Values estimated by a neural network for real and hypothetical materials (not calculations)

Compound & Functional & Remark & Result \\
\hline
AgNbO3/BaSnO3 on SrSnO3(001) & an ML model of a dielectric-dependent hybrid + spin-orbit coupling & this method failed a lab check & CBO (BaSnO3 − AgNbO3) 0.01 eV \\
junction between Ca0.5Pb0.5HfO3 and SrZr0.75Hf0.25O3 on a (001) Sr0.5Pb0.5SnO3 substrate & an ML model of a dielectric-dependent hybrid + spin-orbit coupling & this method failed a lab check & CBO (SrZr0.75Hf0.25O3 − Ca0.5Pb0.5HfO3) 0.13 eV \\
junction between PbTiO3 and K0.5Na0.5NbO3 on a (001) PbTiO3 substrate & an ML model of a dielectric-dependent hybrid + spin-orbit coupling & this method failed a lab check & CBO (K0.5Na0.5NbO3 − PbTiO3) -0.44 eV \\
junction between β-Al1.5In0.5O3 and β-Al0.25In0.25Ga1.5O3 on a (010) β-Al0.75Ga1.25O3 substrate & an ML model of a dielectric-dependent hybrid + spin-orbit coupling & this method failed a lab check & CBO (β-Al0.25In0.25Ga1.5O3 − β-Al1.5In0.5O3) -0.81 eV \\
junction between BiScO3 and LaGa0.25Sc0.75O3 on a (001) NdGaO3 substrate & an ML model of a dielectric-dependent hybrid + spin-orbit coupling & this method failed a lab check & CBO (LaGa0.25Sc0.75O3 − BiScO3) 1.90 eV \\
junction between Ba0.5Pb0.5Hf0.5Ti0.5O3 and Sr0.5Pb0.5Sn0.5Ti0.5O3 on a (001) SrTiO3 substrate & an ML model of a dielectric-dependent hybrid + spin-orbit coupling & this method failed a lab check & CBO (Sr0.5Pb0.5Sn0.5Ti0.5O3 − Ba0.5Pb0.5Hf0.5Ti0.5O3) 0.36 eV \\
junction between PbTiO3 and LaGaO3 on a (001) PbSnO3 substrate & an ML model of a dielectric-dependent hybrid + spin-orbit coupling & this method failed a lab check & CBO (LaGaO3 − PbTiO3) 1.88 eV \\
La0.5Bi0.5InO3/BiInO3 on BaZrO3(001) & an ML model of a dielectric-dependent hybrid + spin-orbit coupling & this method failed a lab check & CBO (BiInO3 − La0.5Bi0.5InO3) -0.41 eV \\
junction between CaSnO3 and Ba0.5Sr0.5Hf0.25Ti0.75O3 on a (001) SrHf0.5Ge0.5O3 substrate & an ML model of a dielectric-dependent hybrid + spin-orbit coupling & this method failed a lab check & CBO (Ba0.5Sr0.5Hf0.25Ti0.75O3 − CaSnO3) -0.50 eV \\
junction between Ba0.5Sr0.5TiO3 and K0.5Ag0.5TaO3 on a (001) La0.5Y0.5ScO3 substrate & an ML model of a dielectric-dependent hybrid + spin-orbit coupling & this method failed a lab check & CBO (K0.5Ag0.5TaO3 − Ba0.5Sr0.5TiO3) 0.19 eV \\
SrZr0.75Ti0.25O3/Ba0.5Pb0.5HfO3 on PbHfO3(001) & an ML model of a dielectric-dependent hybrid + spin-orbit coupling & this method failed a lab check & CBO (Ba0.5Pb0.5HfO3 − SrZr0.75Ti0.25O3) 0.33 eV \\
junction between β-Al1.25In0.25Ga0.5O3 and β-Al0.75In0.5Ga0.75O3 on a (−201) β-Al0.5Ga1.5O3 substrate & an ML model of a dielectric-dependent hybrid + spin-orbit coupling & this method failed a lab check & CBO (β-Al0.75In0.5Ga0.75O3 − β-Al1.25In0.25Ga0.5O3) -0.62 eV \\
PbHf0.25Ti0.75O3/Ba0.5Pb0.5TiO3 on Ba0.5Pb0.5TiO3(001) & an ML model of a dielectric-dependent hybrid + spin-orbit coupling & this method failed a lab check & CBO (Ba0.5Pb0.5TiO3 − PbHf0.25Ti0.75O3) -0.01 eV \\
junction between β-Al0.75In0.5Ga0.75O3 and β-Ga2O3 on a (010) β-Al1.25Ga0.75O3 substrate & an ML model of a dielectric-dependent hybrid + spin-orbit coupling & this method failed a lab check & CBO (β-Ga2O3 − β-Al0.75In0.5Ga0.75O3) 0.14 eV \\
junction between Sr0.5Pb0.5HfO3 and BaSn0.25Ge0.75O3 on a (001) SrTiO3 substrate & an ML model of a dielectric-dependent hybrid + spin-orbit coupling & this method failed a lab check & CBO (BaSn0.25Ge0.75O3 − Sr0.5Pb0.5HfO3) -2.99 eV \\
junction between Ba0.5Pb0.5Sn0.75Ti0.25O3 and K0.5Ag0.5TaO3 on a (001) LaGaO3 substrate & an ML model of a dielectric-dependent hybrid + spin-orbit coupling & this method failed a lab check & CBO (K0.5Ag0.5TaO3 − Ba0.5Pb0.5Sn0.75Ti0.25O3) -0.68 eV \\
junction between Ba0.5Sr0.5ZrO3 and PbZr0.5Sn0.5O3 on a (001) PbHf0.75Ti0.25O3 substrate & an ML model of a dielectric-dependent hybrid + spin-orbit coupling & this method failed a lab check & CBO (PbZr0.5Sn0.5O3 − Ba0.5Sr0.5ZrO3) -1.08 eV \\
junction between Ba0.5Pb0.5Hf0.75Sn0.25O3 and Ba0.5Ca0.5Sn0.75Ti0.25O3 on a (001) La0.5Bi0.5Al0.75Sc0.25O3 substrate & an ML model of a dielectric-dependent hybrid + spin-orbit coupling & this method failed a lab check & CBO (Ba0.5Ca0.5Sn0.75Ti0.25O3 − Ba0.5Pb0.5Hf0.75Sn0.25O3) 0.15 eV \\
junction between CaHfO3 and Y0.5Bi0.5ScO3 on a (001) SrHf0.5Ti0.5O3 substrate & an ML model of a dielectric-dependent hybrid + spin-orbit coupling & this method failed a lab check & CBO (Y0.5Bi0.5ScO3 − CaHfO3) -1.20 eV \\
β-Al0.75In0.25GaO3/β-Al0.5In0.5GaO3 on β-Ga2O3(001) & an ML model of a dielectric-dependent hybrid + spin-orbit coupling & this method failed a lab check & CBO (β-Al0.5In0.5GaO3 − β-Al0.75In0.25GaO3) -0.47 eV \\
β-AlIn0.25Ga0.75O3/β-Al0.25In0.25Ga1.5O3 on β-AlIn0.25Ga0.75O3(010) & an ML model of a dielectric-dependent hybrid + spin-orbit coupling & this method failed a lab check & CBO (β-Al0.25In0.25Ga1.5O3 − β-AlIn0.25Ga0.75O3) -0.64 eV \\
junction between β-Al0.25In0.5Ga1.25O3 and β-Al0.75In0.5Ga0.75O3 on a (010) β-Ga2O3 substrate & an ML model of a dielectric-dependent hybrid + spin-orbit coupling & this method failed a lab check & CBO (β-Al0.75In0.5Ga0.75O3 − β-Al0.25In0.5Ga1.25O3) 0.27 eV \\
junction between CaZrO3 and Sr0.5Pb0.5Zr0.25Sn0.75O3 on a (001) Ba0.5Pb0.5TiO3 substrate & an ML model of a dielectric-dependent hybrid + spin-orbit coupling & this method failed a lab check & CBO (Sr0.5Pb0.5Zr0.25Sn0.75O3 − CaZrO3) -0.96 eV \\
junction between CaSn0.5Ge0.5O3 and BiAl0.75Ga0.25O3 on a (001) SrTiO3 substrate & an ML model of a dielectric-dependent hybrid + spin-orbit coupling & this method failed a lab check & CBO (BiAl0.75Ga0.25O3 − CaSn0.5Ge0.5O3) -0.46 eV \\